Estimates, from a fitted model

# ML-estimated band gap [electron-volts]; ML-estimated volume per atom [Å³]; ML-estimated static dielectric constant; ML-estimated heat conductivity [W/(m K)]; ML-estimated shear modulus [GPa]
BaGa0.8In1.2GeS6 (No. 1): 3.10 24 12 0.8 20
NaNbSO6: 3.58 13.4 14 2.3 29
Sr0.2Zn0.8Se: 2.54 24 11 1.3 25
TlHgAs0.8Ge0.2S3: 2.16 25 26 0.35 11
Li1.5K1.5N: 1.39 21 9 3.3 11
GeS0.3Se0.7: 1.30 22 21 1.4 21
Zn0.79Fe0.21O: 3.19 12.0 9 11 40
In0.8Al0.2S: 2.08 23 15 1.9 19
Co0.13Cd0.87Br2: 3.66 29 8.0 0.9 9
Al3FePb2O8: 3.26 14.4 16 2.4 37
Sb6Ag7Se13: 0.57 24 80 0.53 19
In4SnS7: 1.95 23 28 1.1 21
CsZn0.21W1.79O6: 3.42 15.7 19 1.5 34
Si0.08As0.92PPd (No. 9): 0.61 17.8 20 5.8 53
RbHgPSe3: 2.10 30 10 0.49 9
Cs4DyCo2SeCl9: 2.80 30 6.9 0.63 9
AuCa3ClSe4: 1.65 25 13 0.8 18
Ta2FeNO5: 1.62 11.6 29 3.1 80
CuZn(CN)4: 4.34 18.0 3.2 3.4 6.8
YbV2Dy0.75Bi0.25O8: 3.29 13.5 13 3.5 51
Y4TaBi6Br3O16: 2.61 16.2 28 1.2 39
ZnIn2Se3.6Te0.4: 1.78 27 11 2.0 19
Sc2Cd3P6Sb2Si3: 1.26 23 15 3.3 31
PrYFe2O6: 1.94 11.7 26 3.9 80